Calculated results with some random noise added

## monoclinic ZrO2, Ca_Zr-Ta_Zr complex
approximate HSE06 results
binding energy (attraction positive) for Ca_Zr(-2) + Ta_Zr(0) → Ca_Zr–Ta_Zr(-2): 0.49 eV

## wurtzite AlN, complex of the Li-on-Al substitution and Ge substituting for Al at nearest-neighbour separation
approximate HSE06 results
energy lowering upon pairing, Ge_Al(+1) + Li_Al(0) → Ge_Al–Li_Al(+1): 0.29 eV

## monoclinic HfO2, substitutional lanthanum on the hafnium sublattice next to lanthanum replacing a hafnium atom
approximate HSE06 results
complex binding energy for total charge -2: -0.18 eV

## zinc-blende GaAs, substitutional In on the Ga site next to interstitial H
approximate HSE06 results
association energy for In_Ga(0) + H_i(-1) → In_Ga–H_i(-1): 0.25 eV

## HfZrO4 (Pc), complex of Ga at a Hf site and Y replacing a Zr atom, an ordered alloy
approximate HSE06 results
binding energy (positive if they attract) (Ga_Hf(-1) + Y_Zr(-1) → Ga_Hf–Y_Zr(-2)): -0.43 eV

## bulk 2H-WSe2, Cl on Se's site next to a vacancy of Se
approximate HSE06 results
neutral-state association energy: 0.83 eV

## 4H-SiC (P63mc), P on the Si sublattice next to a vacancy on the Si sublattice
approximate HSE06 results
remark: P_Si–v_Si can rearrange into a lower defect; v_Si can rearrange into a lower defect
binding energy (positive if they attract) (P_Si(+1) + v_Si(-1) → P_Si–v_Si(0)): 0.81 eV

## bixbyite In2O3, fluorine substituting for oxygen paired with an oxygen vacancy
approximate HSE06 results
neutral complex dissociation energy: -0.09 eV

## crystalline InGaZnO4, with Ga and Zn ordered in rows, Al-on-Zn substitution paired with a vacancy left by a missing Ga atom at nearest-neighbour distance
approximate HSE06 results
remark: the host may rearrange around Al_Zn–v_Ga(+1); Al_Zn–v_Ga can rearrange into a lower defect; the host may rearrange around v_Ga(0); v_Ga can rearrange into a lower defect
binding energy when E_F lies at the valence band's top: 0.45 eV

## zinc-blende SiGe (F-43m), first-neighbour pair formed by a single Ge vacancy and the O_i defect, an ordered alloy
approximate HSE06 results
remark: v_Ge–O_i(-2) can rearrange into a lower defect; the host may rearrange around v_Ge–O_i(-2); v_Ge–O_i can rearrange into a lower defect; v_Ge(-2) can rearrange into a lower defect
binding energy (positive if they attract) (v_Ge(-2) + O_i(0) → v_Ge–O_i(-2)): 2.48 eV

## diamond cubic Si, complex of one Sn atom in place of a host Si atom and substitutional In on the Si site at nearest-neighbour separation
approximate HSE06 results
binding energy (positive if they attract) (Fermi level at mid-gap): 0.11 eV

## zircon, ZrSiO4, La on Zr's site next to La on Zr's site
approximate HSE06 results
pair binding energy at total charge +2: 0.04 eV